# Approximate values from a learned model for real and hypothetical materials

Calculations on La2Cu4Zn5 (Fmmm) with ML-r²SCAN yield a plasma frequency of 3.56 eV.
With ML-r²SCAN, we obtain for Zr8AuP5 (C2/m) a plasma frequency of 2.31 eV.
With ML-r²SCAN, we obtain for La6Hf4ZrPd27Ru (Pmmm) a plasma frequency of 2.76 eV.
Calculations on BaRhIrSi2 (I-4m2) with ML-r²SCAN yield a plasma frequency of 3.53 eV.
With ML-r²SCAN, we obtain for LaY3AlPt2 (Pmc21) a plasma frequency of 2.19 eV.
Calculations on Ca2La3Ni8AgSn (P63mc) with ML-r²SCAN yield a plasma frequency of 1.97 eV.
Calculations on Sr3GaSi (Cmmm) with ML-r²SCAN yield a plasma frequency of 2.08 eV.
Calculations on AsO2 (arsenic dioxide) (P42/mnm) with ML-r2SCAN, from the Fermi surface yield a mean plasma frequency of 4.73 eV.
With ML-r²SCAN, we obtain for TiRhIrPt (Pmmm) a plasma frequency of 5.50 eV.
Calculations on Sr2Ca6Sb (Fm-3m) with ML-r²SCAN yield a plasma frequency of 2.31 eV.
Calculations on NbSn8As6Se4 (P4mm) with ML-r²SCAN yield a plasma frequency of 3.24 eV.
Calculations on Ba2ZnGe2 (P3) with ML-r²SCAN yield a plasma frequency of 1.11 eV.
With ML-r²SCAN, we obtain for Sr9ZnAg3Pb3 (I4/mcm) a plasma frequency of 1.50 eV.
Calculations on Sc2Al5Pd (C2/m) with ML-r²SCAN yield a plasma frequency of 3.75 eV.
With ML-r²SCAN, we obtain for Mo2RhPtCu4 (Amm2) a plasma frequency of 3.62 eV.
With ML-r2SCAN+D4, from the Fermi surface, we obtain for Nb2Bi2PtPbSe11 (P-3m1) a mean plasma frequency of 1.17 eV.
Calculations on Mg2ScAl3GaNi5 (R-3m) with ML-r2SCAN, from the Fermi surface yield a mean plasma frequency of 4.62 eV.
Calculations on Y6MnBi2 (P-62m) with ML-r2SCAN+rVV10 yield a plasma frequency of 1.57 eV.
Calculations on CaPtCuZn4 (Cmmm) with ML-r²SCAN yield a plasma frequency of 5.68 eV.
With ML-r²SCAN, we obtain for VCoB2 (Pnma) a plasma frequency of 2.21 eV.
Calculations on LaNiB (P-1) with ML-r²SCAN yield a plasma frequency of 2.42 eV.
Calculations on Sm3Cr2Ge4 (C2/m) with ML-r²SCAN yield a plasma frequency of 1.73 eV.
With ML-r²SCAN, we obtain for TiV2B4 (Immm) a plasma frequency of 3.35 eV.
With ML-r²SCAN, we obtain for Zr3Zn11 (Immm) a plasma frequency of 3.41 eV.